Surrogate-model predictions

ML-r2SCAN+rVV10 gives the anti-anatase-type Mo2N(101)–Sc(0001) interface (remark: this method has passed no lab check, and failed one on pairs that react) a W_sep of 4.45 J/m2. ML-r2SCAN+rVV10 predicts that Im-3m K(110) on Cmcm Gd3NbO7(100) (remark: this method failed a lab check: work of separation) has a W_sep of 1.47 J/m2. ML-r2SCAN+rVV10 predicts that P6/mmm BaAg5(0001) on Fm-3m CeO2(111) (remark: this method failed a lab check: work of separation) has a W_sep of 1.21 J/m2. ML-r2SCAN+rVV10 predicts that Fd-3m HfMo2(110) on Cmcm ZrSi2(010) has a W_sep of 4.45 J/m2. ML-r2SCAN+rVV10 predicts that Sn(101) with a V8N(100) overlayer has a W_sep of 3.16 J/m2. ML-r2SCAN+rVV10 predicts that Ra(110) with a ZrW2(110) overlayer has a W_sep of 1.92 J/m2. ML-r2SCAN+rVV10 predicts that Ca4As2O(101) with a CaMg2As2(10-11) overlayer has a W_sep of 1.38 J/m2. ML-r2SCAN+rVV10 gives Nb5Si3(110) with a ScB12(110) overlayer a W_sep of 4.54 J/m2. ML-r2SCAN+rVV10 gives B13C2(01-12) with a Cu3Ge(001) overlayer a W_sep of 2.94 J/m2. ML-r2SCAN+rVV10 predicts that PbTe(100) with a hexagonal CdS(10-10) overlayer has a W_sep of 0.44 J/m2. ML-r2SCAN+rVV10 predicts that Ni3N(0001) with a Ta2Se(001) overlayer has a W_sep of 1.59 J/m2. ML-r2SCAN+rVV10 predicts that Pb2OClF(111) with a TlSbTe2(0001) overlayer has a W_sep of 0.29 J/m2. ML-r2SCAN+rVV10 gives BaMg2As2(10-11) with a VTc(110) overlayer (remark: this method failed a lab check: work of separation) a W_sep of 1.54 J/m2. ML-r2SCAN+rVV10 gives ZrS3(001) with a Ta2Te3(20-1) overlayer (remark: this method failed a lab check: work of separation) a W_sep of 0.24 J/m2. ML-r2SCAN+rVV10 gives P63/mmc Zr2InN(10-10) on P63/mmc Dy(10-10) a W_sep of 1.98 J/m2. ML-r2SCAN+rVV10 gives P63mc MoN(10-10) on Cmcm AgCuS(010) (remark: this method failed a lab check: work of separation) a W_sep of 1.91 J/m2. ML-r2SCAN+rVV10 gives Fm-3m Al(100) on I4/mcm CuAl2(211) a W_sep of 2.12 J/m2. ML-r2SCAN+rVV10 predicts that CuInSe2(110) with a Rh(110) overlayer (remark: this method failed a lab check: work of separation) has a W_sep of 2.46 J/m2. ML-r2SCAN+rVV10 predicts that HfB12(110) with an Ir(111) overlayer has a W_sep of 6.18 J/m2. ML-r2SCAN+rVV10 predicts that TbZn(111) with an YZn(110) overlayer has a W_sep of 2.34 J/m2. ML-r2SCAN+rVV10 predicts that KTbS2(10-14) with a SrCl2(110) overlayer has a W_sep of 0.47 J/m2. ML-r2SCAN+rVV10 predicts that Er(0001) with an ErSb(100) overlayer has a W_sep of 2.15 J/m2. ML-r2SCAN+rVV10 gives Fm-3m GeTe(100) on Fm-3m CrN(100) a W_sep of 0.84 J/m2. ML-r2SCAN+rVV10 gives I41/amd WB(001) on Fm-3m Rb2O(111) (remark: this method failed a lab check: work of separation) a W_sep of 0.63 J/m2. ML-r2SCAN+rVV10 predicts that the Al-terminated 312 MAX-type Ti3AlC2(0001)–Hf(0001) interface (remark: this method has passed no lab check, and failed one on pairs that react) has a W_sep of 3.63 J/m2. ML-r2SCAN+rVV10 predicts that ThO2(110) with a LaCuOSe(100) overlayer has a W_sep of 1.15 J/m2. ML-r2SCAN+rVV10 predicts that R-3m PtCoO2(0001) on Fm-3m Cs2PbCl6(100) (remark: this method failed a lab check: work of separation) has a W_sep of 0.74 J/m2. ML-r2SCAN+rVV10 gives P63/m Ti3Se4(10-10) on Pbcm PbO(100) (remark: this method failed a lab check: work of separation) a W_sep of 0.79 J/m2. ML-r2SCAN+rVV10 predicts that SrZrN2(10-14) with a Pt2Si(101) overlayer (remark: this method failed a lab check: work of separation) has a W_sep of 1.75 J/m2. ML-r2SCAN+rVV10 predicts that CsS(010) with a BaI2(001) overlayer has a W_sep of 0.48 J/m2. ML-r2SCAN+rVV10 gives BaNb7O9(001) with a CoSi(100) overlayer a W_sep of 1.69 J/m2. ML-r2SCAN+rVV10 predicts that CdF2(110) with an Ir(100) overlayer (remark: this method failed a lab check: work of separation) has a W_sep of 1.17 J/m2.